Surrogate-model predictions

Formula & Theory & Remark & Work of separation [J/m²] \\
\hline
film of Pt2Si (101) on Sr4As2O (110) & ML-r²SCAN+rVV10 & this method failed a lab check: work of separation & 1.3 \\
P4/mmm FeNi(001) on Pnma SrSnO3(001) & ML-r²SCAN+rVV10 & this method failed a lab check: work of separation & 2.8 \\
Pm-3m Ti3AlC(100) on P4/nmm BaHCl(001) & ML-r²SCAN+rVV10 & this method failed a lab check: work of separation & 0.9 \\
film of SrSn2As2 (0001) on VB (111) & ML-r²SCAN+rVV10 & - & 1.3 \\
film of NaBr (110) on CsPbF3 (110) & ML-r²SCAN+rVV10 & - & 0.4 \\
film of LaPb3 (100) on BaS3 (100) & ML-r²SCAN+rVV10 & this method failed a lab check: work of separation & 1.9 \\
Cmcm HfSi2(001) on Fm-3m Ag(100) & ML-r²SCAN+rVV10 & - & 2 \\
film of Ni3Si (110) on HgPo (110) & ML-r²SCAN+rVV10 & - & 2.7 \\
film of Sn (101) on MgAl2Se4 (0001) & ML-r²SCAN+rVV10 & this method failed a lab check: work of separation & 0.3 \\
I41/amd Sn(110) on P6/mmm YSi2(11-20) & ML-r²SCAN+rVV10 & - & 1.1 \\
film of Pb2O3 (100) on ZnO (11-20) & ML-r²SCAN+rVV10 & - & 1 \\
film of Si (110) on CaZnF4 (001) & ML-r²SCAN+rVV10 & - & 1.1 \\
film of Mo2GaC (0001) on ThN (100) & ML-r²SCAN+rVV10 & - & 3 \\
film of Ag3Sn (001) on NbSe2 (0001) & ML-r²SCAN+rVV10 & - & 0.9 \\
film of TiAl3 (001) on BeSe (100) & ML-r²SCAN+rVV10 & this method failed a lab check: work of separation & 2.1 \\
I4/mmm In(101) on F-43m ZnTe(111)A & ML-r²SCAN+rVV10 & this method failed a lab check: work of separation & 0.5 \\
film of TiO (20-1) on ZrSi2 (021) & ML-r²SCAN+rVV10 & - & 2.1 \\
Ccce AuSn4(110) on P63/mmc C(0001) & ML-r²SCAN+rVV10 & - & 0.3 \\
film of WSi2 (001) on Pr2O2Se (01-11) & ML-r²SCAN+rVV10 & this method failed a lab check: work of separation & 1.5 \\
film of Nb2GaC (0001) on Ti (10-11) & ML-r²SCAN+rVV10 & - & 4.6 \\
film of Mg (0001) on Ta2C (0001) & ML-r²SCAN+rVV10 & - & 3.4 \\
I4/mcm Ir3Si(110) on P63/mcm Ti5Si3(10-11) & ML-r²SCAN+rVV10 & - & 6.1 \\
film of Ti3SiC2 (0001) on In6WO12 (0001) & ML-r²SCAN+rVV10 & this method failed a lab check: work of separation & 3.8 \\
film of Ta2C (10-10) on BaZnOS (110) & ML-r²SCAN+rVV10 & this method failed a lab check: work of separation & 3.3 \\
Li (110) deposited on rock salt-type KCl (001) & ML-r²SCAN+rVV10 & this method failed a lab check: a work of adhesion's change between two substrates & 0.3 \\
film of NdScO3 (100) on CaTiO3 (001) & ML-r²SCAN+rVV10 & - & 2.8 \\
P6/mmm YGa2(11-20) on Immm Nb3B4(101) & ML-r²SCAN+rVV10 & - & 3.5 \\
Cmce KO(010) on Cc Cu2SnS3(010) & ML-r²SCAN+rVV10 & - & 0.7 \\
film of NdRhO3 (100) on YNiSb (110) & ML-r²SCAN+rVV10 & - & 2.8 \\
film of LaPt2 (111) on AlGaAs2 (100) [zincblende (110)] & ML-r²SCAN+rVV10 & this method failed a lab check: work of separation & 1.9 \\
film of α-W (100) on BAsO4 (100) & ML-r²SCAN+rVV10 & this method failed a lab check: work of separation & 3.2 \\
film of WTe2 (001) on Ni (100) & ML-r²SCAN+rVV10 & - & 1.6 \\